Surrogate-model predictions

Crystal  Space group  Case  Method  Remark  (0/−) level relative to the valence band maximum [eV]
monoclinic HfO2  P21/c  Lu on Hf's site next to interstitial Na  estimated HSE  shallow levels aren't counted  5.65